Approximate values: calculated results with some random noise added.

Density functional theory with approximate r2SCAN puts the E_rel (lowest found at r = 4.5 Å, q = -3, zero at the nearest pair) for the zinc-lithium pair (ZnGa–LiGa) in wurtzite gallium(III) nitride (P63mc) at about -0.41 eV.
Within approximate HSE06 + SOC, the segregation energy with respect to a bulk site for Ga substituting for Si in plane 3 (site 1, 4 Si neighbors) at the a-Ti0.50Si0.50/Si interface, sample 14 (remark: the film changed) comes to -1.2 eV.
In the approximate HSE06 + SOC description of a substitutional indium impurity at the Si0.5Ge0.5/amorphous Ti0.33(Si,Ge)0.67 junction (sample 2, atomic plane 1, germanium site 3, adjacent to 1 titanium, 2 germanium and 1 silicon atoms), the ΔΦ_Bn is 0.19 eV.
When Pd in Ir at 500 K is treated with approximate r2SCAN, the most negative segregation energy is -0.49 eV.
Note on diffusion of interstitial iron in ordered zinc-blende InGaAs2 (charge state +2, unpaired electrons: 4) (remark: The search reached its limit of time before it had tried every likely hop, so a lower path is likelier than usual): upper limit of the migration energy for three-dimensional diffusion with approximate r2SCAN is about 0.83 eV.
